Task: estimate the ML-r2SCAN result for Cl1 H3 Li4 S3 (space group Cc).
Answer: Fröhlich coupling constant α for electrons 2.11

Q: What does ML-r2SCAN give for MnFe5Sn7B7Ir21Au7 (space group Cmmm)?
A: The atomization energy per atom with SOC is 5.41 eV/atom.